ML estimates for possibly hypothetical materials.

| Formula | Functional | Remark | Result |
|---|---|---|---|
| C2/c BiVO4(11-1) on F-43m ThNiSn(110), fit 3 | ML-r²SCAN+rVV10 with HSE06 band edges | - | valence band offset of BiVO4 with respect to ThNiSn -2.72 eV |
| SiC(110) (F-43m)/BaMg2Sb2(0001) (P-3m1) interface | ML-r²SCAN+rVV10 with HSE06 band edges | - | valence band offset of SiC with respect to BaMg2Sb2 -0.83 eV |
| Sr2B2O5(001) (P2_1/c)/HfO2(10-1) (P2_1/c) interface | ML-r²SCAN+rVV10 with HSE06 band edges | - | valence band offset of Sr2B2O5 with respect to HfO2 -0.60 eV |
| BiOF(001) (P4/nmm)/SrO2(001) (I4/mmm) interface | ML-r²SCAN+rVV10 with HSE06 band edges | - | valence band offset of BiOF with respect to SrO2 -1.37 eV |
| TiO2(112) (I4_1/amd)/CuAlO2(01-12) (R-3m) interface | ML-r²SCAN+rVV10 with HSE06 band edges | - | valence band offset of TiO2 with respect to CuAlO2 -2.33 eV |
| F-43m GaN(110) on C2/c GdNbO4(010) | ML-r²SCAN+rVV10 with HSE06 band edges | 4f levels left out | valence band offset of GaN with respect to GdNbO4 1.86 eV |
| HfZrO4(001) (P2_1) [ferroelectric hafnia (100)]/Cs2HgO2(110) (I4/mmm) interface | ML-r²SCAN+rVV10 with HSE06 band edges | - | valence band offset of HfZrO4 with respect to Cs2HgO2 -0.97 eV |
| HgI2(001) (P4_2/nmc)/SnSe(100) (Pnma) interface | ML-r²SCAN+rVV10 with HSE06 band edges | - | valence band offset of HgI2 with respect to SnSe -1.52 eV |
| BaF2(110) (Fm-3m)/SnO(001) (P4/nmm) interface | ML-r²SCAN+rVV10 with HSE06 band edges | - | valence band offset of BaF2 with respect to SnO -4.21 eV |
| TlErS2(0001) (R-3m)/ZrO2(110) (Fm-3m) interface | ML-r²SCAN+rVV10 with HSE06 band edges | 4f levels left out | valence band offset of TlErS2 with respect to ZrO2 2.54 eV |
| NaF(100) (Fm-3m)/AlN(11-20) (P6_3mc) interface | ML-r²SCAN+rVV10 with HSE06 band edges | - | valence band offset of NaF with respect to AlN -4.70 eV |
| IrAs3(100) (Im-3)/RbLaO2(10-14) (R-3m) interface | ML-r²SCAN+rVV10 with HSE06 band edges | - | valence band offset of IrAs3 with respect to RbLaO2 2.37 eV |
| ZnGa2O4(110) (Fd-3m)/CuAlS2(101) (I-42d) interface | ML-r²SCAN+rVV10 with HSE06 band edges | - | valence band offset of ZnGa2O4 with respect to CuAlS2 -2.76 eV |
| Nd2O3(0001) (P-3m1)/ZnAl2S4(111) (Fd-3m) interface | ML-r²SCAN+rVV10 with HSE06 band edges | 4f levels left out | valence band offset of Nd2O3 with respect to ZnAl2S4 -1.07 eV |
| F-43m AlAs(110) on Pm-3m KMgF3(100) | ML-r²SCAN+rVV10 with HSE06 band edges | - | valence band offset of AlAs with respect to KMgF3 5.13 eV |
| BaZrN2(001) (P4/nmm)/Cu2WS4(001) (I-42m) interface, lattice match 2 | ML-r²SCAN+rVV10 with HSE06 band edges | - | valence band offset of BaZrN2 with respect to Cu2WS4 1.49 eV |
| TlCl(110) (Pm-3m)/Ca2SiO4(100) (Pnma) interface | ML-r²SCAN+rVV10 with HSE06 band edges | - | valence band offset of TlCl with respect to Ca2SiO4 1.22 eV |
| HfO2(111) (Fm-3m)/Ba2MgWO6(111) (Fm-3m) interface | ML-r²SCAN+rVV10 with HSE06 band edges | - | valence band offset of HfO2 with respect to Ba2MgWO6 -1.52 eV |
| ZrO2(111) (Fm-3m)/TeO3(11-20) (R-3c) interface, lattice match 2 | ML-r²SCAN+rVV10 with HSE06 band edges | - | valence band offset of ZrO2 with respect to TeO3 1.30 eV |
| BaZrO3(110) (Pm-3m)/Bi2In4S9(001) (P2_1/m) interface | ML-r²SCAN+rVV10 with HSE06 band edges | - | valence band offset of BaZrO3 with respect to Bi2In4S9 -1.46 eV |
| MgGeN2(010) (Pna2_1)/GdScO3(110) (Pnma) interface | ML-r²SCAN+rVV10 with HSE06 band edges | 4f levels left out | valence band offset of MgGeN2 with respect to GdScO3 1.14 eV |
| Pb3O4(100) (Pbam)/AlN(10-10) (P6_3mc) interface, lattice match 4 | ML-r²SCAN+rVV10 with HSE06 band edges | - | valence band offset of Pb3O4 with respect to AlN 0.48 eV |
| SrCN2(01-12) (R-3m)/CaS(100) (Fm-3m) interface, lattice match 2 | ML-r²SCAN+rVV10 with HSE06 band edges | - | valence band offset of SrCN2 with respect to CaS -0.57 eV |
| SrAl4O7(001) (C2/c)/CdSe(110) (F-43m) interface | ML-r²SCAN+rVV10 with HSE06 band edges | - | valence band offset of SrAl4O7 with respect to CdSe -1.59 eV |